Estimated by a model fitted to DFT

When CaCu5-type ThIr$_5$ (11$\bar{2}$1) grown on α-Pt$_2$Si (100) is calculated with estimated r²SCAN+rVV10, the ideal work of separation (W$_{sep}$) is 3.84 J m-2.
When the interface between Pb (001) and SrO-terminated SrTiO$_3$ (001) is calculated with estimated r²SCAN+rVV10 (remark: this method failed a lab check: a work of adhesion's change between two substrates), the separation work is 0.4 J m-2.
We ran estimated r²SCAN+rVV10 on Pm-3m TaIr3(111) on P21/c Pd7Se2(100) and found that its ideal work of separation (W$_{sep}$) is 3.68 J m-2.
We ran estimated r²SCAN+rVV10 on orthorhombic FeAl$_3$Si$_2$ (100) grown on orthorhombic SiSe$_2$ (010) (remark: this method failed a lab check: work of separation) and found that its ideal work of separation (W$_{sep}$) is 0.35 J m-2.
When hexagonal Be (10$\bar{1}$0) grown on cubic Mg$_2$Sn (110) is calculated with estimated r²SCAN+rVV10 (remark: this method failed a lab check: work of separation), the ideal work of separation (W$_{sep}$) is 1.63 J m-2.
When the interface between Au (001) and NiSi (111) is calculated with estimated r²SCAN+rVV10 (remark: this method has passed no lab check, and failed one on pairs that react), the separation work is 2.55 J m-2.
When cubic PtAl (100) grown on δ-Ni$_2$Si (101) is calculated with estimated r²SCAN+rVV10, the ideal work of separation (W$_{sep}$) is 3.11 J m-2.
We ran estimated r²SCAN+rVV10 on cubic K$_2$SnCl$_6$ (111) grown on cubic BAs (111)B and found that its ideal work of separation (W$_{sep}$) is 1.07 J m-2.
When cubic LaNi$_2$ (111) grown on orthorhombic PdGe (101) is calculated with estimated r²SCAN+rVV10, the ideal work of separation (W$_{sep}$) is 2.64 J m-2.
We ran estimated r²SCAN+rVV10 on bcc W (110) grown on cubic SiGe (110) (remark: this method failed a lab check: work of separation) and found that its ideal work of separation (W$_{sep}$) is 3.85 J m-2.
When the interface between Mo (110) and Nb-terminated NbB$_2$ (0001) is calculated with estimated r²SCAN+rVV10 (remark: this method has passed no lab check, and failed one on pairs that react), the separation work is 5.51 J m-2.
When cubic Pd$_3$Sn (100) grown on tetragonal SmSF (001) is calculated with estimated r²SCAN+rVV10 (remark: this method failed a lab check: work of separation), the ideal work of separation (W$_{sep}$) is 1.82 J m-2.